Machine-learning estimates, not calculations

With estimated r2SCAN+rVV10, we obtain for Fd-3m LaMg2(111) on Fm-3m LaMg3(111) a work per unit area to separate the interface into two free surfaces of 1.77 J/m2.
Calculations on Pa-3 PdSb2(110) on Fm-3m CoSi2(110) with estimated r2SCAN+rVV10 yield a work per unit area to separate the interface into two free surfaces of 2.45 J/m2.
Calculations on P-3m1 Sc2C(0001) on Pm-3n V3Si(111) with estimated r2SCAN+rVV10 yield a work per unit area to separate the interface into two free surfaces of 3.09 J/m2.
Calculations on P4/mmm TiAl(001) on Pm-3m PrB6(111) with estimated r2SCAN+rVV10 yield a work per unit area to separate the interface into two free surfaces of 3.5 J/m2.
With estimated r2SCAN+rVV10, we obtain for Pm-3m HoHg(110) on Fm-3m NbN(100) a work per unit area to separate the interface into two free surfaces of 2.26 J/m2.
Calculations on HfS₃(001) grown on NbRuSb(110) with estimated r2SCAN+rVV10 yield a work per unit area to separate the interface into two free surfaces of 1.4 J/m2.
Calculations on R-3 CrBr3(0001) on Fm-3m HfO2(111) with estimated r2SCAN+rVV10 yield a work per unit area to separate the interface into two free surfaces of 0.34 J/m2.
With estimated r2SCAN+rVV10, we obtain for the Ce(111)–Y-ended YB₂(112̄1) interface (remark: this method has passed no lab check, and failed one on pairs that react) a reversible work per unit area to separate the interface into two free surfaces of 1.94 J/m2.
With estimated r2SCAN+rVV10, we obtain for R-3 CrBr3(0001) on Fd-3m Ag2MoO4(111) a work per unit area to separate the interface into two free surfaces of 0.28 J/m2.
With estimated r2SCAN+rVV10, we obtain for FePd(101) grown on CuBS₂(110) (remark: this method failed a lab check: work of separation) a work per unit area to separate the interface into two free surfaces of 1.55 J/m2.
Calculations on ScPt₃(110) grown on SrNb₄O₆(001) with estimated r2SCAN+rVV10 yield a work per unit area to separate the interface into two free surfaces of 1.94 J/m2.
With estimated r2SCAN+rVV10, we obtain for AgScO₂(011̄2) grown on AgInSe₂(101) a work per unit area to separate the interface into two free surfaces of 0.88 J/m2.
Calculations on BeO(101̄0) grown on SrCaSn(001) with estimated r2SCAN+rVV10 yield a work per unit area to separate the interface into two free surfaces of 1.03 J/m2.
Calculations on SiTe₂(011̄1) grown on Pb(111) with estimated r2SCAN+rVV10 yield a work per unit area to separate the interface into two free surfaces of 0.48 J/m2.
Calculations on AcH₂(110) grown on tetragonal BaTiO₃(110) with estimated r2SCAN+rVV10 (remark: this method failed a lab check: work of separation) yield a work per unit area to separate the interface into two free surfaces of 1.93 J/m2.
With estimated r2SCAN+rVV10, we obtain for Ni₃Ge(110) grown on FeNi(101) a work per unit area to separate the interface into two free surfaces of 4.26 J/m2.
With estimated r2SCAN+rVV10, we obtain for Nb₃Au(100) grown on SrMoO₄(001) (remark: this method failed a lab check: work of separation) a work per unit area to separate the interface into two free surfaces of 2.08 J/m2.
Calculations on P-6m2 WN(10-10) on Pnnm NiSb2(101) with estimated r2SCAN+rVV10 yield a work per unit area to separate the interface into two free surfaces of 0.82 J/m2.
Calculations on Fm-3m Pt(111) on Fd-3m LaRh2(111) with estimated r2SCAN+rVV10 yield a work per unit area to separate the interface into two free surfaces of 3.77 J/m2.
With estimated r2SCAN+rVV10, we obtain for Ag(100) grown on TlInSe₂(110) (remark: this method failed a lab check: work of separation) a work per unit area to separate the interface into two free surfaces of 1.04 J/m2.
Calculations on YScO₃(001) grown on Bi₂Al₄O₉(100) with estimated r2SCAN+rVV10 yield a work per unit area to separate the interface into two free surfaces of 0.58 J/m2.
With estimated r2SCAN+rVV10, we obtain for the Cu(001)–HfC(110) interface (remark: this method has passed no lab check, and failed one on pairs that react) a reversible work per unit area to separate the interface into two free surfaces of 3.58 J/m2.
With estimated r2SCAN+rVV10, we obtain for Cmcm LaRh(111) on Pm-3m SrMg(100) a work per unit area to separate the interface into two free surfaces of 1.61 J/m2.
Calculations on P21/m ZrSe3(001) on Fd-3m La2Hf2O7(110) with estimated r2SCAN+rVV10 yield a work per unit area to separate the interface into two free surfaces of 0.36 J/m2.